Predictions of a model fitted to DFT for known or invented materials (not calculations)

Task: estimate the ML-r2SCAN result for the (21-30) Hf6TiGa2 surface [P-62m, No. 189].
Answer: surface energy γ 2.0 J/m^2